Calculated results with some random noise added

Q: What does approximate HSE06 give for La on Hf's site next to N on O's site in polar orthorhombic HfO2 (Pca21)?
A: The binding energy for all-neutral constituents is 1.64 eV.

Task: estimate the approximate HSE06 result for Sn on In's site next to Zn on Ga's site in crystalline InGaZnO4, with Ga and Zn ordered in rows.
Answer: pair binding energy (Sn_In(+1) + Zn_Ga(-1) → Sn_In–Zn_Ga(0)) 0.92 eV